Machine-learning estimates, not calculations

1. alpha-Al2O3, Be–Fe defect pair (Be_{Al}–Fe_{Al}): ML-HSE06 binding energy (positive if they attract) (Be_Al(0) + Fe_Al(0) → Be_Al–Fe_Al(0)) 0.75 eV
2. rutile GeO2, Sc–Mn defect pair (Sc_{Ge}–Mn_{i}): surrogate HSE06 (remark: shallow levels aren't counted) transition level above valence band (+3/+2) 0.88 eV
3. monoclinic HfO2, Sc–N defect pair (Sc_{Hf}–N_{i}): estimated HSE06 binding energy (positive if they attract) (Sc_Hf(-1) + N_i(-3) → Sc_Hf–N_i(-4)) -0.44 eV
4. Si, Fe–Na defect pair (Fe_{i}–Na_{i}): ML-predicted HSE06 (remark: shallow levels aren't counted) transition level above valence band (+2/+1) 0.33 eV
5. C [Fd-3m], Mg–Ni defect pair (Mg_{C}–Ni_{C}): ML-estimated HSE06 binding energy (positive if they attract) (between neutral defects) 6.22 eV
6. 4H-CSi, Sc–Ni defect pair (Sc_{Si}–Ni_{i}): surrogate HSE06 (remark: shallow levels aren't counted) transition level above valence band (+1/0) 0.69 eV
7. Ge, Bi–vacancy pair (E center) (Bi_{Ge}–V_{Ge}): estimated HSE06 binding energy (positive if they attract) (Bi_Ge(+1) + v_Ge(-2) → Bi_Ge–v_Ge(-1)) 1.48 eV
8. monoclinic O2Zr [P2_1/c], Re–Y defect pair (Re_{Zr}–Y_{Zr}): ML-HSE06 (remark: shallow levels aren't counted) transition level above valence band (0/-1) 3.9 eV
9. HfZrO4 [Pc], Zn on Zr's site next to interstitial Cr, an ordered alloy: surrogate HSE06 (remark: shallow levels aren't counted) transition level above valence band (+4/+2) 1.07 eV
10. anatase (O2Ti), Zr–C defect pair (Zr_{Ti}–C_{i}): ML-estimated HSE06 binding energy (positive if they attract) (between neutral defects) 0.12 eV
11. InP [F-43m], Ar migration by the interstitial mechanism, zinc-blende, charge +2: ML-predicted r²SCAN migration barrier 1.37 eV
12. 2H-MoS2, Ga–Sb defect pair (Ga_{Mo}–Sb_{Mo}): ML-HSE06 (remark: shallow levels aren't counted) transition level above valence band (-1/-2) 0.61 eV
13. sinoite (N2OSi2), K–Cu defect pair (K_{Si}–Cu_{i}): estimated HSE06 (remark: shallow levels aren't counted) transition level above valence band (+1/0) 1.2 eV
14. MgO, F–N defect pair (F_{O}–N_{i}): ML-HSE06 binding energy (positive if they attract) (between neutral defects) 4.44 eV
15. CaF2 [Fm-3m], O on F's site next to interstitial Cl: surrogate HSE06 (remark: shallow levels aren't counted) transition level above valence band (+1/0) 2.61 eV
16. TeZn, Si–Si defect pair (Si_{Zn}–Si_{Zn}): ML-HSE06 binding energy (positive if they attract) (Si_Zn(+2) + Si_Zn(+2) → Si_Zn–Si_Zn(+4)) -1.18 eV
17. beta-N4Si3, S–Sr defect pair (S_{N}–Sr_{Si}): surrogate HSE06 (remark: shallow levels aren't counted) transition level above valence band (-1/-3) 5.52 eV
18. bixbyite In2O3, As–Mo defect pair (As_{In}–Mo_{In}): surrogate HSE06 binding energy (positive if they attract) (Fermi level at mid-gap) -1.24 eV
19. hexagonal BN, migration of the Be interstitial, neutral: ML-predicted r²SCAN migration barrier 0.27 eV
20. ZnSe [F-43m], W migration by the vacancy mechanism, zinc-blende, on Zn's site, paired with a vacancy of Zn, charge -1: estimated r²SCAN migration barrier 1.82 eV
21. OZn, As–vacancy pair moving on the Zn sublattice, -1 charge state: surrogate r²SCAN migration barrier 1.98 eV
22. β-Ga2O3, Si–W defect pair (Si_{Ga}–W_{Ga}): ML-HSE06 (remark: shallow levels aren't counted) transition level above valence band (+4/+3) 1.56 eV
23. zinc-blende SZn, migration of the F interstitial, +1 charge state: ML-predicted HSE06 migration barrier 1.8 eV
24. Cu2O [Pn-3m], Mn–Na defect pair (Mn_{Cu}–Na_{Cu}): estimated HSE06 binding energy (positive if they attract) (Mn_Cu(+2) + Na_Cu(0) → Mn_Cu–Na_Cu(+2)) 0.32 eV
25. α-quartz O2Si [P3_221], Hf substituting for Si paired with an interstitial vanadium atom: ML-predicted HSE06 binding energy (positive if they attract) (Hf_Si(0) + vanadium_i(0) → Hf_Si–vanadium_i(0)) 0.62 eV
26. wurtzite GaN [P63mc], Cu on Ga's site next to interstitial Cu: ML-predicted HSE06 binding energy (positive if they attract) (Fermi level at the valence band's top) 0.98 eV
27. ceria (CeO2), K–C defect pair (K_{Ce}–C_{i}): surrogate HSE06 binding energy (positive if they attract) (between neutral defects) 5.98 eV
28. rhombohedral perovskite AlLaO3, As–Zn defect pair (As_{Al}–Zn_{La}): ML-HSE06 binding energy (positive if they attract) (Fermi level at mid-gap) 0.66 eV
29. HfSiO4 [I41/amd], Ge on Hf's site next to Ge on Hf's site: ML-estimated HSE06 (remark: shallow levels aren't counted) transition level above valence band (+1/0) 0.42 eV
30. InGaZnO4 [P2/m], Be on In's site next to a vacancy of In, an ordered alloy: ML-estimated HSE06 binding energy (positive if they attract) (Be_In(-1) + v_In(-2) → Be_In–v_In(-3)) 0.01 eV
31. hexagonal La2O3, Mn–Se defect pair (Mn_{La}–Se_{O}): ML-predicted HSE06 binding energy (positive if they attract) (Mn_La(+2) + Se_O(+2) → Mn_La–Se_O(+4)) 1.22 eV
32. LiTaO3 [R3c], Si migration by the interstitial mechanism, rhombohedral, charge 0: estimated HSE06 migration barrier 0.98 eV